Estimates, from a fitted model

# ML-estimated lattice constant a [angstroms]; ML-estimated atomic volume [Å³ per atom]; ML-estimated room-temperature thermal conductivity [W/(m K)]; ML-estimated fusion temperature [K]; ML-estimated bulk modulus [GPa]
Sc<sub>2</sub>BF<sub>9</sub> [No. 164]: 6.57, 15.1, 5.3, 1093, 52
YbSb12Ru4 [No. 204]: 9.42, 23, 1.98, 1362, 100
Tl<sub>3</sub>SbTe<sub>3</sub> [No. 198]: 9.76, 33, 0.334, 633, 17.8
YV [No. 221]: 3.450, 22, 16.5, 1499, 69
PrInO2 [Fm-3m]: 5.182, 17.4, 2.41, 1542, 83
Ni<sub>0.9</sub>Zn<sub>0.1</sub> [No. 225]: 6.94, 11.2, 99, 1543, 179
H<sub>12</sub>C<sub>4</sub>ClP<sub>0.02</sub>Nb<sub>0.98</sub> [No. 129]: 7.71, 9.8, 2.88, 411, 11.2
CsCuNi<sub>3</sub>Ag<sub>24</sub>S<sub>4</sub>O<sub>24</sub> [No. 161]: 11.72, 14.8, 0.55, 929, 64
Na<sub>0.98</sub>Fe<sub>0.64</sub>Co<sub>0.36</sub>O<sub>2</sub> [No. 166]: 3.105, 10.2, 6.0, 1521, 143
RhAu<sub>3</sub> [No. 194]: 3.836, 16.0, 52, 1329, 181
CaInAs [No. 194]: 4.172, 26, 2.04, 1280, 44.3
ScRu<sub>0.84</sub>Ir<sub>0.16</sub>Sb [No. 216]: 8.03, 19.1, 3.27, 1771, 134
Zr<sub>5</sub>Al<sub>2.2</sub>Si<sub>0.8</sub> [No. 193]: 8.37, 20, 7.8, 2010, 110
LiAl0.59Zn0.41 [Fd-3m]: 7.13, 15.8, 53, 863, 46.0
NdFeCd<sub>5</sub> [No. 123]: 5.423, 22, 16.0, 1079, 68
Cd<sub>6</sub>Bi<sub>5</sub>Br<sub>7</sub> [No. 205]: 8.64, 31, 0.56, 650, 23.3
Zr<sub>2</sub>P [No. 139]: 6.34, 18.7, 15.6, 2423, 136
Hg<sub>0.4155</sub>Cd<sub>0.5739</sub>Bi<sub>0.0222</sub>Se<sub>0.9884</sub> [No. 186]: 4.386, 28, 0.94, 1171, 51
Sc<sub>6</sub>RhSe<sub>2</sub> [No. 189]: 7.63, 20, 2.98, 1730, 81
Se<sub>1.87</sub>TaTe<sub>0.13</sub> [No. 160]: 3.575, 22, 3.39, 1615, 49.2
RbZnPdF6 [Fd-3m]: 9.37, 14.9, 1.71, 946, 55
Eu<sub>3</sub>Zn<sub>2</sub>Al<sub>15</sub> [No. 127]: 6.238, 19.9, 16.6, 1260, 64
CeAgZn [No. 189]: 7.29, 23, 11.4, 1022, 57
Cs<sub>3</sub>CaCl<sub>5</sub> [No. 140]: 9.24, 36, 0.75, 1026, 16.8
Co<sub>0.2</sub>Ni<sub>0.8</sub>Zn [No. 198]: 3.389, 12.2, 78, 1250, 145
CeNiBi [No. 186]: 5.163, 24, 2.01, 1432, 70
Pr<sub>0.882</sub>Ce<sub>0.018</sub>Fe<sub>4</sub>Sb<sub>12</sub> [No. 204]: 9.35, 22, 1.60, 1206, 90
Yb<sub>5</sub>Ru<sub>3</sub>Ga<sub>2</sub> [No. 199]: 8.50, 21, 5.4, 1157, 87
Ho<sub>3</sub>Bi<sub>2</sub>Fe<sub>3</sub>S<sub>12</sub> [No. 230]: 10.10, 22, 1.14, 1409, 59
Al(TaO<sub>3</sub>)<sub>3</sub> [No. 173]: 6.69, 11.9, 2.74, 1950, 185
Tm<sub>0.18</sub>Dy<sub>0.82</sub>Al<sub>2</sub> [No. 227]: 8.00, 20, 15.6, 1699, 85
NbInPd<sub>5</sub> [No. 123]: 3.840, 15.5, 27.7, 1622, 176